Machine-learning estimates, not calculations

Crystal  Space group  System  Theory  Remark  Result
wurtzite GaN  -  vacancy-assisted diffusion of substitutional Mo on Ga sites, 3- charge state  ML-predicted r2SCAN meta-GGA  -  migration barrier 2.43 eV
3C-SiC  -  (C(Si) + Zn(Si)) complex  estimated HSE06 hybrid DFT  shallow levels aren't counted  (0/−1) charge transition level above the VBM 0.5 eV
monoclinic HfO2  P21/c  Mg on Hf's site next to interstitial Mn  ML-HSE06 hybrid DFT  shallow levels aren't counted  (+2/+1) charge transition level above the VBM 2.05 eV
alpha-Al2O3  -  (Li(Al) + Sb(Al)) complex  ML-estimated HSE06 hybrid DFT  -  pair binding energy for EF at the CBM (isolated defects minus complex) -1.2 eV
zinc-blende SiGe  F-43m  Sn on Ge's site next to Sr on Ge's site, an ordered alloy  ML-HSE06 hybrid DFT  shallow levels aren't counted  (−1/−2) charge transition level above the VBM 0.84 eV
monoclinic ZrO2  P2_1/c, monoclinic  (C(O) + Re(Zr)) complex  surrogate HSE06 hybrid DFT  shallow levels aren't counted  (+3/+1) charge transition level above the VBM 2.34 eV
monoclinic ordered Hf0.5Zr0.5O2  Pc, monoclinic  (Lu(Hf) + W(Hf)) complex, atomically ordered alloy  ML-predicted HSE06 hybrid DFT  shallow levels aren't counted  (0/−1) charge transition level above the VBM 3.65 eV
h-BN  P63/mmc  As on B's site next to Cl on N's site  estimated HSE06 hybrid DFT  -  pair binding energy for (As(B)-Cl(N))′ from As(B)^× + Cl(N)′ (isolated defects minus complex) 3.75 eV
wurtzite AlN  P6_3mc, hexagonal  (As(N) + Zr(Al)) complex  ML-predicted HSE06 hybrid DFT  shallow levels aren't counted  (+1/0) charge transition level below the CBM 1.29 eV
wurtzite ZnO  P63mc  S on O's site next to Sb on Zn's site  estimated HSE06 hybrid DFT  -  pair binding energy for EF at midgap (isolated defects minus complex) -0.03 eV